Formula; Symmetry; Method; net spin moment [μB per atom]
ScHfIrBiSb2; P3m1; ML-r²SCAN+rVV10; 0.00
AlGaCo3Sb; P-1; ML-revTPSS; 0.00
Y6Ti15Al2Mo3As; I4/mmm; ML-r2SCAN; 0.00
ordered ZnSiSb0.5As1.5; C2; ML-HSE06; 0.00